{"formula": "non-crystalline Sc2O3-SrO-SiO2 (molar ratio 51.5:36.4:12.1)", "xc": "ML-r²SCAN", "remark": "a learned potential made the glass", "per-atom formation energy [eV per atom]": -3.43}
{"formula": "AlScRa2S5", "sg": "#36", "case": "at T = 300 K", "xc": "ML-r2SCAN+rVV10", "isotopically pure κph [W/(m·K)]": 2.40}